Estimates for ideal, clean interfaces

compound	method	remark	ideal work of separation (W_sep) [J/m²]
cubic TiC(100)/cubic CoSi(100) interface	ML-estimated r²SCAN+rVV10	-	3.4
Imm2 Cu2SnTe3(010) on P4/nmm Ta2Se(001)	ML-estimated r²SCAN+rVV10	-	0.33
orthorhombic Ir2Si(001)/tetragonal Sr3Ti2O7(001) interface	ML-estimated r²SCAN+rVV10	this method failed a lab check: work of separation	1.59
P-4m2 InGaP2(112) [zincblende (110)] on F-43m ScAuSn(110)	ML-estimated r²SCAN+rVV10	-	1.52
hexagonal TaSi2(0001)/1T-PdTe2(0001) interface	ML-estimated r²SCAN+rVV10	-	1.49
tetragonal WSi2(001)/rhombohedral KPrS2(0001) interface	ML-estimated r²SCAN+rVV10	this method failed a lab check: work of separation	0.28
orthorhombic SnS(100)/hexagonal InGaO3(0001) interface	ML-estimated r²SCAN+rVV10	-	0.39
cubic LaRh2(100)/monoclinic Pd7Se2(001) interface	ML-estimated r²SCAN+rVV10	-	3.63